Estimates for ideal, clean interfaces

Calculations on MoO₂(001) [P4₂/mnm] on a LiTl(100) [Pm-3m] substrate with surrogate r2SCAN+rVV10 yield a work of interfacial separation of 1.86 J/m^2.
Calculations on In(001) [I4/mmm] on a LaPt₂(100) [Fd-3m] substrate with surrogate r2SCAN+rVV10 yield a work of interfacial separation of 2.29 J/m^2.
Calculations on RbO(011) [Immm] on a Rb₂PtS₂(011) [Immm] substrate with surrogate r2SCAN+rVV10 yield a work of interfacial separation of 0.27 J/m^2.
Calculations on CdBr₂(0001) [P6₃mc] [4H polytype] on a SrTe(100) [Fm-3m] substrate with surrogate r2SCAN+rVV10 yield a work of interfacial separation of 0.25 J/m^2.
Calculations on TaB₂(10-11) [P6/mmm] on a Cr₂AlC(0001) [P6₃/mmc] substrate with surrogate r2SCAN+rVV10 yield a work of interfacial separation of 4.55 J/m^2.
Calculations on MoGe₂(001) [Pnma] on an AlF₃(10-14) [R-3c] substrate with surrogate r2SCAN+rVV10 (remark: this method failed a lab check: work of separation) yield a work of interfacial separation of 0.74 J/m^2.
Calculations on Ru₅Si₃(100) [Pbam] on an Y₂SiO₅(11-1) [C2/c] substrate with surrogate r2SCAN+rVV10 (remark: this method failed a lab check: work of separation) yield a work of interfacial separation of 1.75 J/m^2.
Calculations on Sr₃SnO(100) [Pm-3m] on a Zn(0001) [P6₃/mmc] substrate with surrogate r2SCAN+rVV10 yield a work of interfacial separation of 1.34 J/m^2.